Estimates, from a fitted model

For each compound: ML-estimated bulk modulus [gigapascals]; ML-estimated thermal conductivity k [W/(m K)]; ML-estimated Debye temperature θ_D [kelvin]; ML-estimated melting point [K]
LaN6 (Pm-3m, No. 221) | 47, 3.4, 300, 885
Zr4AgN3 | 180, 20, 440, 2340
CeNi3.52Fe1.48 | 130, 15, 320, 1356
Sc6Zn3H3S10 | 66, 2.4, 360, 1360
PSSr | 46, 1.8, 290, 1446
CdTe4Fe3Ga2S3 | 45, 1.7, 210, 1178
Ti(WO4)2 | 79, 3.7, 340, 1591
Al0.8Co6.12Ni0.2W0.88 | 220, 18, 460, 1554
B2Pd2O7 | 100, 25, 490, 1186
ZrSiRh | 180, 12, 400, 2343
La0.7Ce0.3C5 | 130, 21, 470, 2400
Rh3Ga | 220, 20, 330, 1621
Cd0.15Rh0.85 | 220, 76, 410, 1822
SrIrClO2 | 76, 2.7, 240, 1398
BeIn2Te2Cl4 | 18, 0.9, 150, 725
Cd5Ni3 | 90, 53, 250, 980
Bi2SF4 | 44, 0.8, 220, 901
Ti2Al0.98Ni0.02Ru | 160, 22, 440, 1769
Mg0.99Mn0.01H2O2 | 41, 16, 580, 1013
CdPrP (P-62m, No. 189) | 73, 1.8, 280, 1607
ZrPt2 | 200, 14, 250, 2203
Cs3TiCl7 (P4/mbm, No. 127) | 13, 0.49, 140, 740
Mn0.62Fe0.38O | 140, 4.6, 470, 1775
Zn(BrO3)2 | 21, 1.7, 240, 538
SmCo2Ga2 | 100, 18, 330, 1444
Zr2FeP (P21/m, No. 11) | 140, 7.0, 410, 1950
Li3TlF6 | 50, 1.9, 340, 872
YGeO3 | 140, 8, 450, 1983
Ba3Ge4Au | 43, 1.1, 210, 1361
BaFe0.9V0.1O3 | 120, 2.7, 410, 1612
Ti2SbS (P63/mmc, No. 194) | 110, 9, 370, 1814
Pd7N3 | 190, 13, 270, 1291